Surrogate-model predictions

Calculations on N in place of one O atom next to a Cu_i interstitial in θ-Al2O3 with surrogate HSE06 yield a binding energy associated with N_O(+1) + Cu_i(+2) → N_O–Cu_i(+3) of -0.41 eV. Calculations on the Al_C-B_Si complex in zinc-blende SiC with ML-HSE06 yield a binding energy, neutral complex from neutral partners of 2.74 eV.